These calculated values have been blurred a little, so none is exact.

The short answer is that the approximate r2SCAN segregation energy (from the interior of In0.5Al0.5As) for Be incorporated on Al or In sites at the In0.5Al0.5As/InP(001) heterojunction interface (incorporated dose: 1.43x10^14 at/cm2) is about 0.0 eV.
Q: What is the approximate r2SCAN segregation energy (from the interior of Si) for interstitial copper at the interface of Si0.5Ge0.5 grown on (110)-oriented silicon (incorporated dose: 1.19x10^14 at/cm2) (remark: the alloy is an ordered stand-in)? A: about 0.0 eV.
Here the segregation energy (from the interior of Si0.75Ge0.25) for interstitial copper at the interface of Si0.75Ge0.25 grown on (110)-oriented silicon (incorporated dose: 1.19x10^14 at/cm2) (remark: the alloy is an ordered stand-in) is given by approximate HSE06 as -0.07 eV.
[approximate r2SCAN] The segregation energy (from the interior of In0.25Ga0.75As) for the In0.25Ga0.75As/GaAs(001) heterojunction with an interfacial Bi_As defect (incorporated dose: 0.78x10^14 at/cm2) is 0.00 eV.
The approximate r2SCAN segregation energy (from the interior of Si0.5Ge0.5) for Cu as an interstitial at the interface of Si0.5Ge0.5 on Si(111) (0.65×10¹⁴ per cm²) (remark: another sort of site lies lower; the alloy is an ordered stand-in) is about -0.25 eV.
Approximate r2SCAN | the Si-on-Si0.75Ge0.25(001) heterojunction with Ga incorporated on an interfacial Ge or Si lattice site (incorporated dose: 1.66x10^14 at/cm2) (remark: the alloy is an ordered stand-in) | segregation energy (from the interior of Si0.75Ge0.25) | about 0.04 eV
With exchange and correlation described by approximate r2SCAN, the segregation energy (from the interior of InP) for C incorporated on As or P sites at the In0.5Al0.5As/InP(001) heterojunction interface (incorporated dose: 1.43x10^14 at/cm2) is -0.3 eV.
The approximate r2SCAN segregation energy (from the interior of Si) for B in place of Ge or Si at the interface of Ge on Si(111) (1.95×10¹⁴ per cm²) is -0.41 eV.
Approximate r2SCAN puts the segregation energy (from the interior of Si) for the Si-on-Si0.75Ge0.25(001) heterojunction with Se incorporated on an interfacial Ge or Si lattice site (incorporated dose: 0.83x10^14 at/cm2) (remark: the alloy is an ordered stand-in) at about -0.10 eV.
The approximate HSE06 functional places the segregation energy (from the interior of GaAs) for interstitial hydrogen at the interface of GaAs grown on (001)-oriented germanium (incorporated dose: 1.55x10^14 at/cm2) (remark: another sort of site lies lower) at about -0.38 eV.
This section concerns Bi in place of Ge or Si at the interface of Si0.75Ge0.25 on Si(001) (0.84×10¹⁴ per cm²) (remark: the alloy is an ordered stand-in), whose segregation energy (from the interior of Si) in approximate r2SCAN is about -0.03 eV.
The value we adopt for the approximate HSE06 segregation energy (from the interior of GaN) of H_i at the In0.25Ga0.75N/GaN(0001) heterointerface (incorporated dose: 2.85x10^14 at/cm2) is about -0.5 eV.
The segregation energy (from the interior of Si) for interstitial sodium at the interface of Si0.75Ge0.25 grown on (001)-oriented silicon (incorporated dose: 0.84x10^14 at/cm2) (remark: the alloy is an ordered stand-in), according to approximate r2SCAN, is about -0.18 eV.
Entry for Be incorporated on Al or Ga sites at the Al0.5Ga0.5As/GaAs(001) heterojunction interface (incorporated dose: 1.56x10^14 at/cm2): approximate HSE06 segregation energy (from the interior of Al0.5Ga0.5As) = about -0.05 eV.
As for Be incorporated on Ga or In sites at the In0.5Ga0.5P/GaAs(001) heterojunction interface (incorporated dose: 1.56x10^14 at/cm2), the segregation energy (from the interior of GaAs) with approximate HSE06 comes out at 0.1 eV.
The segregation energy (from the interior of Si0.75Ge0.25) for interstitial lithium at the interface of Si0.75Ge0.25 grown on (001)-oriented silicon (incorporated dose: 1.69x10^14 at/cm2) (remark: the alloy is an ordered stand-in), according to approximate HSE06, is 0.01 eV.
